## ordered In0.25Ga0.75Te (#97), (0 0 1) surface
ML-r2SCAN results
γ_surf: 0.2 J/m2

## C14H7N3O6 (#13), vacancy-mediated N self-diffusion, ion charge: 2, path: the easiest
ML-r²SCAN+rVV10 on a learned potential's paths results
diffusion energy barrier: 1.2 eV

## CaMgSiO4 (#62), 300 K
ML-r2SCAN results
lattice thermal conductivity κ_pure of isotopically pure material: 7 W/mK

## zinc oxide (10-10)/Sc5Sn3 interface
ML-r²SCAN with HSE06 band edges results
remark: this method failed a lab check
φ_Bn: -0.3 eV